Output of a DFT surrogate for known or invented materials

Ga$_{8}$As$_{7}$P [#216], O$_{\mathrm{P}}$ defect
functional: ML-r²SCAN with HSE06 band edges
remark: further charges may be stable
charge-state transition level (1+/0) referenced to the VBM: 0.79 eV